Estimated by a model fitted to DFT

cubic CuAu3(110)/hexagonal Ru(0001) interface
functional: ML-estimated r2SCAN+rVV10
work of separation per unit area: 3.2 J/m²

cubic ThTe(100)/rhombohedral RbErS2(10-11) interface
functional: ML-estimated r2SCAN+rVV10
remark: this method failed a lab check: work of separation
work of separation per unit area: 1.3 J/m²